# Estimates from a network trained on simulations for materials that may not exist (not simulated directly)

[ML-HSE06 + SOC] Al0.125Ga0.875Sb/InAs0.875Sb0.125 interface grown on GaSb(001) (remark: this method failed a lab check): hole barrier from the first layer into the second = 0.38 eV
[ML-HSE06 + SOC] Si0.5Ge0.5/Si0.0625Ge0.84375Sn0.09375 interface grown on Si0.25Ge0.75(001) (remark: this method failed a lab check): electron barrier from the first layer into the second = 0.25 eV
[ML-DFT (r2SCAN)] NiGe6PSe9(0001) slab (space group P-6m2): adsorption energy of S by r2SCAN = 0.70 eV
[ML-HSE06 on a learned potential's paths] CuC10N2H6Br6 (space group P-1), Br diffusion via vacancies, ion charge: 1, path: the easiest: migration barrier = 0.83 eV
[ML-DFT (r2SCAN)] Pt3Al2Si4 (platinum aluminum silicide) (space group Imm2): bulk modulus = 159 GPa
[ML-DFT (r2SCAN)] EuMo6S8 (europium molybdenum sulfide) (space group P-1): predicted band gap = 0.00 eV
[ML-r2SCAN, averaged at 300 K, over all directions] ordered Cs1.5Na0.5BeF4 (space group P-3m1): mean hole mass = 17.1 mₑ
[ML-r2SCAN+rVV10 with HSE06 band edges] In3AgP2Se2 (space group P-4m2), Mg_{In} center (remark: further charges may be stable): transition level above valence band (+1/0) = 0.01 eV